Q: What does ML-r2SCAN with HSE06 band edges give for a Fe3Ge/Si(001) stack, with Sc segregation (remark: this method failed a lab check)?
A: The electron barrier is 0.37 eV.

Task: estimate the ML-r2SCAN with HSE06's shift result for non-crystalline Se-Al (37 at.% Al, balance Se) (remark: a learned potential made the glass; this method failed a lab check).
Answer: estimated Tauc gap 2.71 eV

Task: estimate the ML-r2SCAN+U+rVV10 and HSE06 result for monoclinic LiTlFe4O8 (C2/c, no. 15).
Answer: static dielectric constant 16.2

Q: What does ML-r2SCAN with HSE06's shift give for non-crystalline Ge-Ca-Se (29 at.% Ca and 17 at.% Se, balance Ge) (remark: a learned potential made the glass; this method failed a lab check)?
A: The estimated Tauc gap is 1.30 eV.

Q: What does ML-r2SCAN give for an Y gate on amorphous ZrO2 (remark: a learned potential made the glass)?
A: The unrelaxed work of separation is 4.84 J/m².

Task: estimate the ML-r2SCAN result for LaSi on amorphous HfO2 (remark: a learned potential made the glass).
Answer: unrelaxed work of separation 2.75 J/m²

Task: estimate the ML-r2SCAN result for orthorhombic NaInHRuO5 (Cmmm, no. 65).
Answer: hole mass 4.3 m_e

Q: What does ML-r2SCAN+rVV10 give for C13H8Cu2N2O5 (C2/c)?
A: The estimated band gap is 1.40 eV.

Q: What does ML-r2SCAN give for cubic Zr6Pt7Mg16 (Fm-3m, no. 225)?
A: The plasma frequency is 2.28 eV.

Task: estimate the ML-r2SCAN+rVV10 result for cubic Fr2TlRbH6 (Fm-3m, no. 225).
Answer: hole mass 0.60 m_e

Task: estimate the ML-r2SCAN result for orthorhombic Zn3GaPt2Rh (Cmc2_1, no. 36).
Answer: estimated band gap 0.00 eV

Task: estimate the ML model of a learned potential result for amorphous Co77Si19Sc4 oxide.
Answer: density 3.72 g/cm³

Task: estimate the ML-r2SCAN with HSE06 band edges result for a phosphorus vacancy (VP) in monoclinic CaGe(PO4)2 (C2/c, no. 15) (at the allowed chemical potentials that minimize its formation energy) (remark: further charges may be stable).
Answer: formation energy with Fermi level in mid gap 6.28 eV

Task: estimate the ML-HSE06 result for monoclinic Zr2H6BaN8O4 (C2/c, no. 15).
Answer: electronic permittivity 3.41

Task: estimate the ML-r2SCAN result for tetragonal CuGa2AsTe2(111) surface (I-4m2, no. 119).
Answer: ionization energy 4.92 eV

Task: estimate the ML-r2SCAN+rVV10 with HSE06 band edges result for tetragonal BiOCl(001) on top of cubic LiZnP(110), coincidence cell 2.
Answer: valence offset (film less substrate) -3.61 eV